Approximate values: calculated results with some random noise added.

Note that the approximate r²SCAN rigid work of separation for Al2O3 with a crystalline Nb3Tl overlayer, interfacial oxygen 4.5 nm⁻² (remark: a learned potential made the glass) is about 1.7 J/m^2.
With exchange and correlation described by approximate r2SCAN+rVV10, the unrelaxed W_sep for MoSSe monolayer (S side down) contacted by Ag(100) is about 1.18 J/m^2.
Approximate r²SCAN puts the rigid work of separation for HfO2 with a crystalline Nb overlayer, interfacial oxygen 4.5 nm⁻² (remark: a learned potential made the glass) at about 2.96 J/m^2.
Approximate r2SCAN+rVV10 | MoTe2 monolayer contacted by Re(10-10) | unrelaxed W_sep | 1.9 J/m^2
